Estimated by a model fitted to DFT

{"formula": "wurtzite AlN", "sg": "P6₃mc", "case": "complex formed by a C dopant on an Al site and a Hf dopant on an Al site (C_Al–Hf_Al)", "xc": "estimated HSE06", "remark": "shallow levels aren't counted", "transition level above valence band (+2/+1) [eV]": 3.22}
{"formula": "In₂O₃ (indium oxide)", "sg": "Ia3̄", "case": "Cᵢ diffusion, bixbyite, net charge +4", "xc": "ML-estimated r2SCAN", "migration barrier [eV]": 1.76}
{"formula": "monoclinic ZrO₂", "case": "complex formed by a Ba dopant on a Zr site and a P dopant on a Zr site (Ba_Zr–P_Zr)", "xc": "ML-predicted HSE06", "binding energy (positive if they attract) (Ba_Zr(-2) + P_Zr(+1) → Ba_Zr–P_Zr(-1)) [eV]": 1.45}
{"formula": "Si", "sg": "Fd3̄m", "case": "Si-vacancy-assisted migration of Si-site Ta, diamond-cubic, singly negative", "xc": "ML-estimated r2SCAN", "migration barrier [eV]": 2.25}
{"formula": "Al₂O₃ (aluminum oxide)", "sg": "C2/m", "case": "Crᵢ diffusion, θ-phase, singly positive", "xc": "ML-HSE06", "migration barrier [eV]": 0.39}
{"formula": "o-HfO₂", "sg": "Pca2₁", "case": "complex formed by a Br dopant on an O site and a Cu dopant on a Hf site (Br_O–Cu_Hf)", "xc": "surrogate HSE06", "binding energy (positive if they attract) (Br_O(+1) + Cu_Hf(+1) → Br_O–Cu_Hf(+2)) [eV]": 2.22}
{"formula": "hexagonal BN", "case": "complex formed by a F dopant on a N site and a Na dopant on a B site (F_N–Na_B)", "xc": "surrogate HSE06", "binding energy (positive if they attract) (Fermi level at the valence band's top) [eV]": 3.34}
{"formula": "alpha-quartz SiO₂", "sg": "P3₂21", "case": "complex formed by a Ca dopant on a Si site and a Ge dopant on a Si site (Ca_Si–Ge_Si)", "xc": "ML-predicted HSE06", "remark": "shallow levels aren't counted", "transition level above valence band (+1/0) [eV]": 1.19}
{"formula": "tungstenite (WS₂)", "sg": "P6₃/mmc", "case": "complex formed by a Br dopant on a S site and a Si dopant on a S site (Br_S–Si_S)", "xc": "ML-HSE06", "remark": "shallow levels aren't counted", "transition level above valence band (+1/0) [eV]": 0.29}
{"formula": "wurtzite ZnO", "sg": "P63mc", "case": "Ag on Zn's site next to interstitial F", "xc": "ML-predicted HSE06", "remark": "shallow levels aren't counted", "transition level above valence band (-1/-2) [eV]": 1.89}
{"formula": "ordered Hf₀.₅Zr₀.₅O₂", "sg": "Pc", "case": "complex formed by an As dopant on an O site and a Zn dopant on a Hf site (As_O–Zn_Hf), an ordered alloy", "xc": "ML-predicted HSE06", "binding energy (positive if they attract) (Fermi level at mid-gap) [eV]": 1.02}
{"formula": "zinc-blende GaAs", "sg": "F-43m", "case": "Ga on As's site next to Ge on Ga's site", "xc": "estimated HSE06", "binding energy (positive if they attract) (Ga_As(0) + Ge_Ga(+1) → Ga_As–Ge_Ga(+1)) [eV]": 0.52}